Neural-network predictions for materials that may not exist (not first-principles results).

When Ga5Sb2 [R-3m] is calculated with ML-DFT-r2SCAN, the bulk modulus B is 51.6 GPa. We ran ML-DFT-r2SCAN on Nd2V2O4(SeO3)4·H2O [C2/c] and found that its bulk modulus B is 56 GPa. We ran ML-DFT-r2SCAN on Y2Mg7 [R-3m] and found that its bulk modulus B is 42.1 GPa. When tetragonal Ag$_{5}$Bi$_{10}$Se$_{11}$O$_{3}$ [#107] is calculated with ML-r2SCAN+rVV10, the bulk modulus B is 58 GPa. We ran ML-DFT-r2SCAN on hexagonal SrTa$_{2}$N$_{3}$ [#193] and found that its bulk modulus B is 237 GPa. When tetragonal Ba$_{2}$HgS$_{3}$ [#139] is calculated with ML-r2SCAN+rVV10, the bulk modulus B is 46.5 GPa. We ran ML-DFT-r2SCAN on Ti3Zn5 [Cmmm] and found that its bulk modulus B is 111 GPa. When tetragonal Ca$_{2}$Ta$_{12}$ZnIr$_{15}$ [#123] is calculated with ML-DFT-r2SCAN, the bulk modulus B is 204 GPa. When triclinic Nb$_{2}$Ru$_{6}$PtS$_{10}$F$_{16}$ [#1] is calculated with ML-r2SCAN+rVV10, the bulk modulus B is 41.5 GPa. We ran ML-DFT-r2SCAN on cubic Co$_{2}$NiGe [#225] and found that its bulk modulus B is 196 GPa. When cubic SrMo$_{6}$Te$_{6}$ [#217] is calculated with ML-DFT-r2SCAN, the bulk modulus B is 42.9 GPa. When monoclinic SrNiGe$_{2}$O$_{6}$ [#15] is calculated with ML-r2SCAN+U, the bulk modulus B is 111 GPa. When Ag4Ni4Y [I4/mmm] is calculated with ML-DFT-r2SCAN, the bulk modulus B is 123 GPa. We ran ML-DFT-r2SCAN on Ti2Ta2Pt [I4/mmm] and found that its bulk modulus B is 186 GPa. We ran ML-DFT-r2SCAN on cubic TaCuRhZn [#216] and found that its bulk modulus B is 203 GPa. We ran ML-r2SCAN+rVV10 on B1 NaI and found that its bulk modulus B is 18.4 GPa.